Read every value below as a machine-learned estimate of what the stated method would give, not as a calculation or measurement. Some random noise has been added.

Modelling the vacancy-Mn pair (V<sub>Si</sub>–Mn<sub>i</sub>) in β-trisilicon tetranitride with ML-estimated HSE, one finds that the complex binding energy (neutral defects, positive = bound) is about 9.65 eV.
Note that the ML-estimated HSE complex binding energy for neutral defects (energy released on pairing) for Ni on the Ge site complexed with vanadium on the Ge site in zinc-blende GeSi (atomically ordered alloy) is 1.1 eV.
For the F_{S}-Ti_{i} complex in molybdenite (MoS2) (P63/mmc), the binding energy of the complex for neutral defects (energy released on pairing) at the ML-estimated HSE level of theory is 1.4 eV.
For the relaxed adhesion energy (work per area to split the interface, minimized over which surface keeps the impurity) for an interface holding 9.9 atoms/nm² of N between nickel(001) and tetragonal zirconia-structured zirconia(101) (remark: not checked against measurements), the ML-estimated r²SCAN value is 0.2 J m⁻².
In the case of a single Hf interstitial added to a dopant-vacancy complex of composition SbV in diamond cubic Si (Fd-3m) (remark: all defects neutral), the binding energy of the added interstitial from ML-estimated HSE is 3.3 eV.
The short answer is that the ML-estimated r²SCAN segregation energy (dopant energy at the best interface site minus that inside the semiconductor) for the Au interstitial at the interface between ditantalum boride and silicon(100) (remark: an idealized interface) is about -2.09 eV.
In ML-estimated r²SCAN, the interface segregation energy (referenced to the dopant inside the semiconductor, negative if the best interface site attracts it) associated with Te substituting for Si at the junction of europium and silicon(100) (remark: an idealized interface) is about -5.3 eV.
The work of separation for tungsten(110) on aluminum fluoride (01-12) with a sheet density of 1.2e15 N atoms per cm² trapped beneath the film (remark: this method failed a lab check: a work of adhesion's change between two substrates), according to ML-estimated r2SCAN+rVV10, is 0.8 J m⁻².
The short answer is that the ML-estimated HSE Eb for neutral pair from neutral constituents (energy released on pairing) for a Pd dopant on an In site adjacent to the Fe interstitial (Pd_In–Feᵢ) in cubic In₂O₃ is about 0.7 eV.
